Estimated by a model fitted to DFT

{"compound": "monoclinic HfO2", "system": "indium atom occupying a hafnium site next to tellurium substituting for oxygen", "method": "estimated HSE06", "fixed-charge binding energy (q = +3) [eV]": 1.79}